NaAl(PO4)(OH) (space group P21/c) was studied in ML-DFT (r2SCAN), where its hole Fröhlich parameter αh equals 8.1.
Within ML-DFT (r2SCAN), Y2GaN3 (space group I-42d) is found to have a hole Fröhlich parameter αh of 1.43.
Within ML-r²SCAN+rVV10 and r²SCAN, Tb2Cu3Ag9Sb6Te12Se6 (space group P-1) is found to have a hole Fröhlich parameter αh of 0.79.
Within ML-r²SCAN+rVV10 and r²SCAN, strontium nitride chloride (Sr2NCl) (space group R-3m) is found to have a hole Fröhlich parameter αh of 8.4.
Within ML-DFT (r2SCAN), Mg3WN4 (space group P4122) is found to have a hole Fröhlich parameter αh of 2.00.
Ba6Be2Zn2Ga3Ag3Te16 (space group R3m) was studied in ML-r²SCAN+rVV10 and r²SCAN, where its hole Fröhlich parameter αh equals 1.29.
Within ML-DFT (r2SCAN), Ca2Ge5N8 (space group Cc) is found to have a hole Fröhlich parameter αh of 4.2.
CdAlSbTe (space group R3m) was studied in ML-r²SCAN+rVV10 and r²SCAN, where its hole Fröhlich parameter αh equals 0.32.